Hf6RhIr5 in C2/m
functional: ML-r²SCAN
plasma frequency: 3.75 eV

Hf6RhSb2 in P-62m
functional: ML-r²SCAN
plasma frequency: 3.57 eV

Ba4Ag2In in R-3m
functional: ML-r²SCAN
plasma frequency: 2.26 eV

Al3Ga4Ni5Rh2 in F-43m
functional: ML-r²SCAN
plasma frequency: 4.77 eV